Neural-network predictions for known or invented materials (not calculations).

We ran ML-r2SCAN with HSE06's shift on SiZrPOx glass (Si:Zr:P = 58:38:4) (remark: a learned potential made the glass; this method failed a lab check) and found that its predicted optical band gap Eg from the Tauc plot is 5.76 eV.
We ran ML-r2SCAN+rVV10 on Fm-3m Mg2Sn(111) on Fd-3m C(100) (remark: this method failed a lab check) and found that its work of separation is 1.97 J/m².
When ScNbAl8Zn14 [P-3m1] is calculated with ML-r2SCAN, the predicted energy gap is 0.00 eV.
When cubic Al(111)/trigonal Cs2PtC2(10-10) is calculated with ML-r2SCAN+rVV10 (remark: this method failed a lab check), the work of separation is 0.33 J/m².
When Te as a dilute alloying solute in tungsten [No. 223] is calculated with ML-r2SCAN, the enthalpy of solution from the pure element is 3.04 eV.
When a Pt3Sn(111)/orthorhombic perovskite-type CaTiO3(100) stack is calculated with ML-r2SCAN+rVV10 (remark: this method failed a lab check), the work of separation is 0.87 J/m².
We ran ML-r2SCAN+D3 on As–Sb–Te glass (25 at.% As, 20 at.% Sb and 55 at.% Te) (remark: a learned potential made the glass) and found that its predicted bandgap without tail states is 0.97 eV.
When Sr2Ag2O3 [No. 9] is calculated with ML-r2SCAN, the predicted energy gap is 1.91 eV.
When TeSrB12O8N8 [No. 5] (temperature: 300) is calculated with ML-r2SCAN, the r2SCAN-BTE orientationally averaged lattice thermal conductivity at 300 K in the isotopically pure limit is 14.0 W/(m K).
We ran ML-r2SCAN+rVV10 on 1L MoSSe (Se side down) in contact with CoSi2(110) and found that its unrelaxed work of separation W_sep is 0.59 J/m².
We ran ML-r2SCAN on Cr3Rh4Ir [I4/mmm] and found that its ωp is 4.84 eV.
When the point defect Na_Ca in CaZn3O4 [No. 8] is calculated with ML-HSE06 (remark: further charges may be stable), the ε(0/−) − Ev is 0.91 eV.